Approximate values from a learned model for materials that may not exist (not calculations).

With ML-r2SCAN with spin–orbit coupling, we obtain for triclinic IrLu7Gd8O24 (space group #2) a spin splitting ΔCB of 0 meV.
With ML-r2SCAN with spin–orbit coupling, we obtain for trigonal SnZrCl6 (space group #163) a spin splitting ΔCB of 0 meV.
Calculations on triclinic C16H8F3NS3 (space group #2) with ML-r2SCAN with spin–orbit coupling yield a spin splitting ΔCB of 0 meV.
Calculations on Cs3LaAs2 (space group Ibam) with ML-r2SCAN with spin–orbit coupling yield a spin splitting ΔCB of 0 meV.
Calculations on monoclinic SrGe2O5 (space group #15) with ML-r2SCAN with spin–orbit coupling yield a spin splitting ΔCB of 0 meV.
Calculations on triclinic CdZn2Al2Ta4Ba2O18 (space group #2) with ML-r2SCAN with spin–orbit coupling yield a spin splitting ΔCB of 0 meV.
Calculations on tetragonal TaTiSrKO6 (space group #99) with ML-r2SCAN with spin–orbit coupling yield a spin splitting ΔCB of 0 meV.
Calculations on Zn3Te2Se (space group Imm2) with ML-r2SCAN with spin–orbit coupling yield a spin splitting ΔCB of 0 meV.